Estimates, from a fitted model

# ML-estimated lattice thermal conductivity [W/(m K)]; ML-estimated average volume per atom [Å³]; ML-estimated melting point [K]
Nb0.86Co0.95Mn0.05Sb = 4.15 17.6 1627
Ce0.91Fe0.6Os3.4Sb11.97 = 1.57 23 1399
AgNd0.8In1.2AsSe2 = 0.88 25 1233
B2ZnSe4 = 8.4 18.9 1196
Sr3Be6FeSb6P = 2.92 21 1416
Zn0.53Ga0.47P0.7S0.3 = 20.5 19.8 1600
GaZnSe3 (#62) = 3.93 24 1199
Dy3Sb = 2.58 28 1960